Estimates, from a fitted model

Columns: ML-estimated thermal conductivity [W/m·K]; ML-estimated Debye temperature [K]; ML-estimated microhardness [GPa]; ML-estimated formation enthalpy [eV/atom]
Cd(GaBe2)2 39.3 450 7.5 0.01
Gd5Ag2BiS10 0.76 250 2.67 -1.7
AuCo0.3Sn1.7S4 1.03 215 2.19 -0.41
Br2.9Cl0.1Li2Rb 0.84 188 0.226 -1.9
Sr2CdS5 1.32 262 2.52 -1.4
Ga2AgSbTe5 0.70 163 1.77 -0.28
Ti3Ni3Sb4 4.58 362 6.5 -0.59
ScNi0.9Co0.1Sb 5.4 393 6.9 -0.9
Ba4Na3Zn2BP6 1.25 256 3.35 -0.8
HfNiSb (F-43m) 12.4 289 5.6 -0.66
InSnTe3 0.56 150 1.10 -0.28
Sb2Se2.8S0.2 0.79 175 0.81 -0.26
Tl9SbS6 0.384 112 0.57 -0.35
RbBaH3 2.43 218 1.31 -0.47
Si3B2P6 18.4 505 10.0 -0.28
Ba4NiO6 1.30 296 5.7 -2.4
LiZn0.96Cd0.04P 6.0 485 6.3 -0.66
GaGe2HO6 5.4 466 8.3 -1.9
Mo3Br8 1.56 133 1.01 -0.77
Zn9SnHg3S13 1.52 267 2.08 -0.77
Yb2W5O13 4.92 377 10.6 -2.5
Cd9Sn3As10 1.47 203 2.20 -0.13
BaK2SiAg2Se5 0.343 178 1.67 -1.1
Ba9Sr2Ti6H4O25 1.26 340 5.3 -3.1